Machine-learning estimates for known or invented materials (not calculations)

bilayer Nb2CS2 by ML-r²SCAN+rVV10 (remark: this method failed a lab check) -> work of separation 0.38 J/m2
bilayer CuTe2I by ML-r²SCAN+rVV10 (remark: this method failed a lab check) -> work of separation 0.30 J/m2